Surrogate-model predictions

P63/mmc Tm(10-11) on Fm-3m NiSi2(111) by estimated r2SCAN+rVV10 => work of separation (WoS) 3.56 J m⁻²
tetragonal PdS(001) deposited on tetragonal Ca4As2O(001) by estimated r2SCAN+rVV10 => work of separation (WoS) 1.72 J m⁻²
tetragonal Cu2ZnGeTe4(100) deposited on tetragonal MgSiAs2(101) by estimated r2SCAN+rVV10 => work of separation (WoS) 1.01 J m⁻²
interface between Ca(001) and Ca-terminated CaSnO3(010) by estimated r2SCAN+rVV10 (remark: this method failed a lab check: a work of adhesion's change between two substrates) => interfacial cleavage energy 1.06 J m⁻²
cubic NiSi2(110) deposited on hexagonal TiB2(0001) by estimated r2SCAN+rVV10 => work of separation (WoS) 4.67 J m⁻²
Ccce AuSn4(001) on Fm-3m ThN(111) by estimated r2SCAN+rVV10 => work of separation (WoS) 2.26 J m⁻²
tetragonal NbAs(103) deposited on cubic Ta(100) by estimated r2SCAN+rVV10 => work of separation (WoS) 3.62 J m⁻²
hexagonal Sm(0001) deposited on cubic ScS(100) by estimated r2SCAN+rVV10 => work of separation (WoS) 1.53 J m⁻²
orthorhombic Cu2GeTe3(121) deposited on tetragonal W5Si3(110) by estimated r2SCAN+rVV10 => work of separation (WoS) 2.45 J m⁻²
cubic Co2FeSi(110) deposited on cubic Nb3Al2C(110) by estimated r2SCAN+rVV10 => work of separation (WoS) 4.42 J m⁻²
tetragonal MnPt(001) deposited on cubic ThN(100) by estimated r2SCAN+rVV10 => work of separation (WoS) 2.65 J m⁻²
Pm-3m Cu3Au(111) on Fd-3m LiGa(111) by estimated r2SCAN+rVV10 => work of separation (WoS) 1.57 J m⁻²
cubic LiAlGe(110) deposited on tetragonal CuAlS2(110) by estimated r2SCAN+rVV10 => work of separation (WoS) 0.75 J m⁻²
cubic ScPd3(110) deposited on cubic ZnS(110) by estimated r2SCAN+rVV10 (remark: this method failed a lab check: work of separation) => work of separation (WoS) 1.78 J m⁻²
interface between Y(0001) and PdCoO2(01−12) by estimated r2SCAN+rVV10 (remark: this method has passed no lab check, and failed one on pairs that react) => interfacial cleavage energy 3.94 J m⁻²
tetragonal TiAl3(101) deposited on TiO2(101) [P42/mnm] by estimated r2SCAN+rVV10 (remark: this method failed a lab check: work of separation) => work of separation (WoS) 2.46 J m⁻²
orthorhombic IrGe(001) deposited on tetragonal Ti3Ge(101) by estimated r2SCAN+rVV10 => work of separation (WoS) 3.93 J m⁻²
interface between Zr(0001) and LiYF4(101) by estimated r2SCAN+rVV10 (remark: this method failed a lab check: a work of adhesion's change between two substrates) => interfacial cleavage energy 0.86 J m⁻²
cubic NiAl(110) deposited on orthorhombic SrRuO3(100) by estimated r2SCAN+rVV10 => work of separation (WoS) 2.35 J m⁻²
cubic Ti3InN(100) deposited on hexagonal Zr3Al3C5(0001) by estimated r2SCAN+rVV10 => work of separation (WoS) 3.02 J m⁻²
tetragonal ScPO4(110) deposited on orthorhombic KO(111) by estimated r2SCAN+rVV10 => work of separation (WoS) 0.44 J m⁻²
tetragonal FePd(101) deposited on trigonal BaMg2Bi2(0001) by estimated r2SCAN+rVV10 (remark: this method failed a lab check: work of separation) => work of separation (WoS) 1.61 J m⁻²
cubic ZrN(100) deposited on cubic SiC2N4(110) by estimated r2SCAN+rVV10 (remark: this method failed a lab check: work of separation) => work of separation (WoS) 1.07 J m⁻²
Ti(0001) on TiAl-ended Ti3AlN(111) (antiperovskite structure) by estimated r2SCAN+rVV10 (remark: this method has passed no lab check, and failed one on pairs that react) => interfacial cleavage energy 4.35 J m⁻²
tetragonal Th2N2Te(103) deposited on rhombohedral SmSI(0001) by estimated r2SCAN+rVV10 => work of separation (WoS) 0.43 J m⁻²
tetragonal Zr3Te(101) deposited on tetragonal Tb2O2Te(101) by estimated r2SCAN+rVV10 (remark: this method failed a lab check: work of separation) => work of separation (WoS) 1.76 J m⁻²
cubic CoAl(110) deposited on orthorhombic LaScO3(001) by estimated r2SCAN+rVV10 (remark: this method failed a lab check: work of separation) => work of separation (WoS) 1.65 J m⁻²
orthorhombic Cu2MgSiS4(010) deposited on trigonal GeO2(10-10) by estimated r2SCAN+rVV10 => work of separation (WoS) 0.95 J m⁻²
cubic SrPd2(110) deposited on cubic SrO(100) by estimated r2SCAN+rVV10 (remark: this method failed a lab check: work of separation) => work of separation (WoS) 0.96 J m⁻²
monoclinic Cu6Sn5(110) deposited on hexagonal Os(10-11) by estimated r2SCAN+rVV10 => work of separation (WoS) 3.96 J m⁻²
tetragonal Nb4O5(201) deposited on cubic Ba3SnO(111) by estimated r2SCAN+rVV10 => work of separation (WoS) 1.67 J m⁻²
hexagonal Ru(10-11) deposited on rhombohedral RbHoSe2(10-11) by estimated r2SCAN+rVV10 (remark: this method failed a lab check: work of separation) => work of separation (WoS) 1.51 J m⁻²